All values below are estimates from a machine-learned model of what the named method would give, not calculations or measurements. Some random noise has been added.

If ML-predicted HSE06 is used for the Sb2ZnV complex in silicon (remark: all defects neutral), the resulting cumulative binding energy is 5.2 eV.
Going by ML-predicted HSE06, the total complex binding energy (summed formation energies of the neutral constituents minus that of the neutral cluster) for a cluster of one S and three Sn substituted next to a vacancy in germanium should be 3.70 eV.
Result for the C interstitial at an interface site in the amorphous Ta0.9Nb0.1O2.5/Si(001) stack (remark: an idealized interface; a learned potential made the glass), ML-predicted r2SCAN level, interfacial segregation energy (energy at the preferred interface site, taking the semiconductor interior as zero): about -0.3 eV.
For reference, the ML-predicted r2SCAN segregation energy (dopant energy at the best interface site minus that inside the semiconductor) for the Fe_i defect at the interface of Si(111) with an overlayer of LaRh3 (remark: an idealized interface) is about -2.1 eV.
Going by ML-predicted r2SCAN, the impurity-modified work of separation for the Pd(001)/Li3PO4(010) (lithiophosphate structure) interface with B at 3.4 atoms per nm² (remark: not checked against measurements) should be 0.4 J/m2.
Applied to the Cu3Au(111)/Co-ended FeSi-type CoSi(111) stack with 7.0e14 Al atoms per square centimetre between the layers (remark: not checked against measurements), ML-predicted r2SCAN gives the relaxed separation energy per unit area as about 2.3 J/m2.
For the 1NN complex of F substituting for S with an extra O atom on the monolayer in monolayer WS2, the ML-predicted HSE06 defect-pair binding energy (all species neutral, positive for attraction) is 2.29 eV.
The table lists the ML-predicted HSE06 binding energy (neutral pair relative to its separate neutral parts, positive if bound) for one Ta atom in place of a host Ge atom with an extra Na atom between lattice sites as its nearest neighbour in SiGe (F-43m) as 0.4 eV.
Question: For an extra Al atom between lattice sites at the interface of RuO2 on Si(110) (remark: an idealized interface), what is the dopant segregation energy in ML-predicted r2SCAN? Answer: about -2.6 eV.
For a system consisting of a monovacancy with one Be and two As substituted in its first shell in germanium, the ML-predicted HSE06 vacancy-dopant cluster binding energy (amount by which the neutral cluster lies below all its isolated neutral parts) is about 3.7 eV.
With the ML-predicted HSE06 functional, the interstitial trapping energy for a single Zr interstitial attached to a vacancy decorated with four Zn on adjacent substitutional sites in germanium (remark: all defects neutral) works out to about 2.1 eV.
System: the Mo_i defect at an interface site in the Y5Si3 (Mn5Si3 type)/Ge(001) stack (remark: an idealized interface); functional: ML-predicted r2SCAN; dopant segregation energy (best interface site relative to the semiconductor interior, negative if the interface is preferred): -2.4 eV.
The pair binding energy (energy of the isolated neutral defects minus that of the neutral pair) that ML-predicted HSE06 assigns to Zn at a site normally held by Ge next to a single Ru atom replacing Ge in SiGe is 0.16 eV.
Within the ML-predicted HSE06 approximation, the binding energy (neutral pair relative to its separate neutral parts, positive if bound) for anatase TiO2 containing Ni on the Ti sublattice and C substituting for Ti as nearest neighbours takes the value 0.22 eV.
For O substituting for N directly beside one Cd atom in place of a host B atom in cubic BN (remark: all defects neutral), we find the ML-predicted HSE06 binding energy to be 5.0 eV.
Method: ML-predicted HSE06; property: binding energy (energy released when two neutral defects form a neutral pair); structure: the 1NN complex of an interstitial Ni atom with the Au interstitial in SiGe; value: 1.18 eV.
